formula, symmetry, case, functional, remark, result
YAuIn6, #123, -, ML-DFT-r2SCAN, -, modulus of elasticity in shear 12.5 GPa
fluorite-type ThO2 (111) with a CoAl (110) overlayer, -, -, ML-r2SCAN+rVV10 with HSE06 band edges, -, n-SBH 2.44 eV
scheelite-type CaMoO4 (001) with an Al (111) overlayer, -, -, ML-r2SCAN+rVV10 with HSE06 band edges, -, n-SBH 0.44 eV
melt-quenched amorphous Ge15As27S58, -, -, ML-r2SCAN+rVV10, a learned potential made the glass, formation energy per atom -0.16 eV atom⁻¹
Ba2CaB6O12, P21, -, ML-DFT-r2SCAN, without LO-TO splitting, highest Γ-point phonon frequency 1580 1/cm
Bi3Pd/a-SiO2 interface, -, -, ML-DFT-r2SCAN, a learned potential made the glass; this method failed a lab check, effective work function (EWF) 4.05 eV
BeP2O6 (beryllium polyphosphate), #15, "neutral vacant Be site (Va_{Be}), Be-rich limit", ML-DFT-r2SCAN, -, defect formation enthalpy ΔHf 10.51 eV
Al2Fe6Ir3RhBr24, C2/m, -, ML-r2SCAN+U+rVV10, -, E_form -0.69 eV atom⁻¹